{"formula": "LaSc4As5", "sg": "I4/m, no. 87", "xc": "ML-DFT (r2SCAN)", "figure of merit ρ0λ [×10⁻¹⁶ Ω m²]": 72}
{"formula": "MnCo2Rh", "sg": "R-3m, no. 166", "xc": "ML-DFT (r2SCAN)", "figure of merit ρ0λ [×10⁻¹⁶ Ω m²]": 9.8}
{"formula": "MnFe3Al4", "sg": "Im-3m, no. 229", "xc": "ML-DFT (r2SCAN)", "figure of merit ρ0λ [×10⁻¹⁶ Ω m²]": 16.3}
{"formula": "YRhGa3Ge", "sg": "I4/mmm, no. 139", "xc": "ML-DFT (r2SCAN)", "figure of merit ρ0λ [×10⁻¹⁶ Ω m²]": 18.4}
{"formula": "Nb5Pd4Au6", "sg": "P42/n, no. 86", "xc": "ML-DFT (r2SCAN)", "figure of merit ρ0λ [×10⁻¹⁶ Ω m²]": 21.8}
{"formula": "La3Dy3Mg4In12Pd16", "sg": "P-62m, no. 189", "xc": "ML-DFT (r2SCAN)", "figure of merit ρ0λ [×10⁻¹⁶ Ω m²]": 20.1}
{"formula": "CeFe4Hf", "sg": "F-43m, no. 216", "xc": "ML-DFT (r2SCAN)", "figure of merit ρ0λ [×10⁻¹⁶ Ω m²]": 18.6}
{"formula": "Ca2Hf2MnAl4O", "sg": "P-3m1, no. 164", "xc": "ML-DFT (r2SCAN)", "figure of merit ρ0λ [×10⁻¹⁶ Ω m²]": 31.1}